These calculated values have been blurred a little, so none is exact

When the 1NN complex of substitutional Ta on the Hf site with Sc occupying one Hf site in polar orthorhombic HfO2 is calculated with approximate HSE06 (remark: some electrons of Sc_Hf–Ta_Hf(-6) may be the host's own; Sc_Hf–Ta_Hf(-6) may not be converged; some electrons of Ta_Hf(-5) may be the host's own; Ta_Hf(-5) may not be converged), the binding energy associated with Sc_Hf(-1) + Ta_Hf(-5) → Sc_Hf–Ta_Hf(-6) is -1.34 eV.
When the C-on-Si substitution next to Na at an interstitial site in α-quartz SiO2 (space group P3221) is calculated with approximate HSE06 (remark: C_Si–Na_i can rearrange into a lower defect), the binding energy for C_Si(0) + Na_i(+1) → C_Si–Na_i(+1) is 0.4 eV.
When the Ga_Al-V_O pair in θ-Al2O3 is calculated with approximate HSE06, the fixed-charge binding energy (q = -2) is 1.47 eV.
When Ca replacing a Zr atom next to Si on the Zr site in monoclinic ZrO2 is calculated with approximate HSE06 (remark: the host may rearrange around Ca_Zr–Si_Zr(0); the host may rearrange around Ca_Zr(0)), the binding energy of the neutral pair is 0.81 eV.
We ran approximate HSE06 on a hafnium atom occupying an yttrium site paired with a vacancy on the oxygen site in cubic Y2O3 (space group Ia-3) and found that its pair binding energy (Hf_Y(+1) + v_O(+1) → Hf_Y–v_O(+2)) is -0.72 eV.
When a complex of substitutional sulfur on the oxygen sublattice and silicon in place of one gallium atom in β-Ga2O3 is calculated with approximate HSE06 (remark: S_O–Si_Ga(+7) may not be converged; the host may rearrange around S_O–Si_Ga(+7); S_O(+4) may not be converged; the host may rearrange around S_O(+4)), the binding energy (positive if they attract) (S_O(+4) + Si_Ga(+1) + 2 h⁺ → S_O–Si_Ga(+7)) is -1.44 eV.
We ran approximate HSE06 on C substituting for N in the first coordination shell of the N monovacancy in orthorhombic Si2N2O (remark: C_N–v_N(0) can rearrange into a lower defect; C_N–v_N can rearrange into a lower defect; v_N can rearrange into a lower defect) and found that its charge-conserving binding energy for C_N(-1) + v_N(+1) → C_N–v_N(0) is 1.58 eV.
When the Si monovacancy next to a single O atom replacing N in β-Si3N4 is calculated with approximate HSE06 (remark: the host may rearrange around O_N–v_Si(0); O_N–v_Si can rearrange into a lower defect; the host may rearrange around O_N(0); v_Si can rearrange into a lower defect), the neutral complex dissociation energy is 6.09 eV.